None of the values below was calculated or measured; each is a machine-learned estimate of what the named method would yield. Some random noise has been added.

The relaxed work of separation (cost per unit area of detaching the film, with the impurity on the more favourable face) for an overlayer of CuAu(101) on WSi$_2$(101) with B at a dose of 1.2e15 cm^-2 at the buried interface (remark: not checked against measurements), according to ML-predicted r2SCAN meta-GGA, is about 1.8 J/m2.
Note on a film of Pb(001) on B-terminated NbB$_2$(0001) with a sheet density of 2.0e14 S atoms per cm² at the interface (remark: this method has passed no lab check, and failed one on pairs that react): interfacial work of separation with ML-predicted r2SCAN+rVV10 is 1.4 J/m2.
The interfacial work of separation (both surfaces relaxed, impurity retained by the one that binds it more strongly) obtained with ML-predicted r2SCAN+rVV10 for the Ag(111)/RuO$_2$(110) junction incorporating a sheet density of 1.2e15 O atoms per cm² (remark: this method has passed no lab check, and failed one on pairs that react) is 1.81 J/m2.
Within the ML-predicted r2SCAN meta-GGA approximation, the relaxed separation energy per unit area for a film of In(101) on TiN(110) with O at a dose of 1.2e15 cm^-2 at the interface (remark: not checked against measurements) takes the value 1.0 J/m2.
Entry for Cu(001) on MgF$_2$(110) with an amount of Zr equivalent to 1/2 ML between them (remark: not checked against measurements): ML-predicted r2SCAN meta-GGA relaxed work of separation (cost per unit area of detaching the film, with the impurity on the more favourable face) = about 0.94 J/m2.
The ML-predicted r2SCAN meta-GGA number for the relaxed film-substrate work of separation of an overlayer of RuAl(110) on W-terminated WC(0001) with 13.0 atoms of Cl per square nanometre at the buried interface (remark: not checked against measurements) is 1.24 J/m2.
Here the relaxed interfacial work of separation for the Co(0001)/LaScO$_3$(100) boundary decorated with H at a coverage of 0.18 ML (remark: this method failed a lab check: a work of adhesion's change between two substrates) is given by ML-predicted r2SCAN+rVV10 as 1.3 J/m2.
The ML-predicted r2SCAN meta-GGA prediction for the relaxed film-substrate work of separation of the interface between Be(0001) and B-terminated TaB$_2$(0001) containing Cl at an areal density of 8.7 nm^-2 (remark: not checked against measurements) is about 0.10 J/m2.
In the ML-predicted r2SCAN+rVV10 description of the interface between W(110) and TaN-terminated tungsten carbide-type TaN(10$\bar{1}$1) containing 1 ML of Zr (remark: this method has passed no lab check, and failed one on pairs that react), the relaxed adhesion energy (work per area to split the interface, minimized over which surface keeps the impurity) is 4.1 J/m2.
Note on the interface between Al(111) and Li$_2$O(111) containing 4.8e14 H atoms per square centimetre (remark: this method failed a lab check: a work of adhesion's change between two substrates): relaxed separation work (lower of the values for leaving the impurity on the film or on the substrate) with ML-predicted r2SCAN+rVV10 is 0.7 J/m2.
The entry for the Ga(010)/polar orthorhombic hafnia-type ZrO$_2$(110) junction incorporating a sheet density of 4.5e14 Mg atoms per cm² (remark: this method failed a lab check: a work of adhesion's change between two substrates) records the ML-predicted r2SCAN+rVV10 work of separation (relaxed, with the impurity staying on whichever surface gives the lower energy) as 1.5 J/m2.
The table lists the ML-predicted r2SCAN meta-GGA work of separation for the interface between Cu(001) and VN(110) containing an amount of C equivalent to 1/4 ML (remark: not checked against measurements) as about 2.1 J/m2.
ML-predicted r2SCAN+rVV10 predicts the interfacial work of separation for the Na(110)/corundum-type Al$_2$O$_3$(0001) stack with 1.0e15 O atoms per square centimetre between the layers (remark: this method failed a lab check: a work of adhesion's change between two substrates) to be 1.6 J/m2.
For Pt(001)/corundum-type In$_2$O$_3$(0001) with H at 3.2 atoms per nm² between film and substrate (remark: this method failed a lab check: a work of adhesion's change between two substrates), the film-substrate work of separation (including relaxation, with the impurity remaining on the surface where it is more stable) at the ML-predicted r2SCAN+rVV10 level of theory is 1.36 J/m2.
The predicted work of adhesion (energy per area to part the interface into relaxed surfaces, leaving the impurity where the energy is lower) for the Pt(111)/Ni$_2$B(101) stack with H at 3/4 monolayer coverage between the layers (remark: not checked against measurements), using ML-predicted r2SCAN meta-GGA, is about 2.30 J/m2.
This section concerns Pb(001)/Ta-terminated TaB$_2$(0001) with Mn at a dose of 9.1e14 cm^-2 between film and substrate (remark: this method has passed no lab check, and failed one on pairs that react), whose relaxed work of separation (cost per unit area of detaching the film, with the impurity on the more favourable face) in ML-predicted r2SCAN+rVV10 is 3.0 J/m2.
The work of separation that ML-predicted r2SCAN meta-GGA assigns to Pd(001) on C-terminated WC(0001) with 5.7 atoms/nm² of F where the two meet (remark: not checked against measurements) is 2.2 J/m2.
